Values estimated by a neural network for known or invented materials (not calculations).

We ran an ML model of a dielectric-dependent hybrid+SOC on PbZr0.25Ti0.75O3/BaTi0.25Ge0.75O3 on BaSnO3(001) (remark: this method failed a lab check) and found that its barrier height for holes going from PbZr₀.₂₅Ti₀.₇₅O₃ to BaTi₀.₂₅Ge₀.₇₅O₃ is 0.7 eV.
We ran an ML model of a dielectric-dependent hybrid+SOC on β-Al0.75Ga1.25O3/β-AlIn0.5Ga0.5O3 on β-Ga2O3(−201) (remark: this method failed a lab check) and found that its barrier height for holes going from β-Al₀.₇₅Ga₁.₂₅O₃ to β-AlIn₀.₅Ga₀.₅O₃ is -0.3 eV.
When the CaSnO₃/Ba₀.₅Pb₀.₅Sn₀.₂₅Ti₀.₇₅O₃ heterojunction, coherently strained to (001)-oriented SrTiO₃ is calculated with an ML model of a dielectric-dependent hybrid+SOC (remark: this method failed a lab check), the barrier height for holes going from CaSnO₃ to Ba₀.₅Pb₀.₅Sn₀.₂₅Ti₀.₇₅O₃ is -1.6 eV.
We ran an ML model of a dielectric-dependent hybrid+SOC on the PbTi₀.₇₅Zr₀.₂₅O₃/BiSc₀.₇₅Al₀.₂₅O₃ heterojunction, coherently strained to (001)-oriented SrTiO₃ (remark: this method failed a lab check) and found that its barrier height for holes going from PbZr₀.₂₅Ti₀.₇₅O₃ to BiAl₀.₂₅Sc₀.₇₅O₃ is 0.1 eV.